{"formula": "Si4C4HF", "sg": "No. 156", "case": "(0001) slab", "xc": "ML-r2SCAN+rVV10", "ionization potential [eV]": 6.00}